{"compound": "Si₄₂N₃₁H₁₈Al₉ glass (density 2.000 g/cm³)", "method": "ML-r²SCAN+rVV10", "remark": "a learned potential made the glass", "average bond length [angstrom]": 1.933}
{"compound": "hexagonal Zr₃PdSc₂Zn₃", "space_group": "P-62m", "method": "ML-r²SCAN", "C33 [GPa]": 136}
{"compound": "rhombohedral Sr₃Sc₄O₉", "space_group": "R-3", "system": "(0001) facet", "method": "ML-r²SCAN", "azimuthally averaged tensile surface stress [N/m]": -1.47}
{"compound": "orthorhombic BaNaScS₃", "space_group": "Cmcm", "method": "ML-DD-r²SCANH with spin-orbit coupling", "DD-r²SCANH E_g(min. direct) − E_g(fundamental) [eV]": 0.256}
{"compound": "K2Fe4O7", "space_group": "P-31m", "method": "ML-r²SCAN+U", "separation between the lowest conduction band and the next one of the same spin [eV]": 0.01}
{"compound": "triclinic SrGa₃AlThN₆", "space_group": "P1", "method": "ML-PBEsol, of the electrons alone, at long wavelengths", "double refraction": 0.081}
{"compound": "Zr3Ni2IrSi3", "space_group": "Pm", "method": "ML-r²SCAN", "R(450 nm) [%]": 47.5}
{"compound": "MnAs2O6", "space_group": "P42/mnm", "method": "ML-r²SCAN+U", "arithmetic mean of the phonon frequencies [cm^-1]": 414}
{"compound": "rhombohedral SrCa₂Ni₉", "space_group": "R-3m", "method": "ML-r²SCAN", "R(650 nm) [%]": 60.8}
{"compound": "monoclinic CdC₂N₂H₁₀Cl₄", "space_group": "P2₁/c", "method": "ML-r²SCAN", "hole effective mass along the c axis [mₑ]": 1.44}
{"compound": "Mg4InGa3", "space_group": "P4/mmm", "method": "ML-r²SCAN", "C66 [GPa]": 26.1}
{"compound": "monoclinic Cs₁₈K₄Ti₆Pb₂O₂₅", "space_group": "P2/m", "method": "ML-r²SCAN", "hole DOS effective mass [mₑ]": 6.8}